Compound  Symmetry  Functional  low-frequency dielectric constant
MgAl2Te4  I-4  ML-r2SCAN and r2SCAN+rVV10  8.7
C$_8$H$_8$Cl$_2$CoN$_4$  I4$_1$22  ML-r2SCAN and r2SCAN+rVV10  4.15
Cd$_{14}$S$_{12}$Se$_4$Si  Fmm2  ML-r2SCAN+rVV10  9.5
BaCa(CO3)2  Pmc21  ML-DFT (r2SCAN)  8.6
MoCoP$_{2}$O$_{6}$  P2$_{1}$/c  ML-r2SCAN+U and HSE06  7.5
CsTe$_3$TlZr  P3$_1$21  ML-r2SCAN and PBEsol+U  20.9
ZnCd2In3As3S3  I-4  ML-HSE06+D3  11.2
Zn2AsP  P212121  ML-HSEsol  18.7
As$_4$C$_4$Mg$_3$P$_4$Zn  I2$_1$2$_1$2$_1$  ML-HSEsol  9.8
MoSi$_{2}$CN$_{3}$  R3m  ML-r2SCANh  9.9
CaO$_{12}$S$_3$Sn  R3c  ML-DFT (r2SCAN)  5.98
C$_{16}$H$_{18}$BrNO$_4$  P2$_1$  ML-DFT (r2SCAN)  3.86
MnMo2O7  P21  ML-r2SCAN and r2SCAN+rVV10  7.1
Ba$_2$LaNbO$_6$  P2$_1$/c  ML-DFT (r2SCAN)  45.4
CaTiBr6  P-31m  ML-PBE0  9.6
SrSn2O5  Pnma  ML-DFT (r2SCAN)  11.0
CuGaSSe  Cc  ML-DFT (r2SCAN)  10.8
BeCdS$_2$  Pmc2$_1$  ML-DFT (r2SCAN)  8.7
Ba$_2$O$_6$TiV  R3  ML-r2SCAN+U and HSE06  40.9
MgMn$_2$NaO$_4$  P$\bar{1}$  ML-r2SCAN+U and HSE06  13.3
NaO$_6$ScSe$_2$  P$\bar{3}$  ML-r2SCAN and r2SCAN+rVV10  9.1
FeNaNd$_2$O$_6$  P2$_1$/c  ML-r2SCAN+U and HSE06  17.8
CaF$_6$Pd  R$\bar{3}$  ML-DFT (r2SCAN)  5.09
Mg3Ni3Te4Se2  P42/m  ML-r2SCAN and r2SCAN+rVV10  11.9
Ce$_2$Cl$_3$N  Ibam  ML-r2SCAN+U+rVV10 and HSE06  13.2
CFNaO$_3$Sr  R3  ML-DFT (r2SCAN)  7.4
Bi$_4$BrGdIn$_2$O$_{20}$Ta$_4$  P4/mmm  ML-r2SCAN and PBEsol  75
AlMnO$_5$Sm  Pbam  ML-hybrid DFT (HSE06)  13.1
Al$_7$N$_{16}$TlZn$_{12}$  C2/c  ML-DFT (r2SCAN)  16.5
Co$_2$GeO$_4$Zn  Pmn2$_1$  ML-r2SCANh  8.9
C6H12Cl2GeSe2  Cmc21  ML-r2SCAN and r2SCAN+rVV10  5.72
Mg2Be3Cd5Te10  P-1  ML-r2SCAN and r2SCAN+rVV10  9.6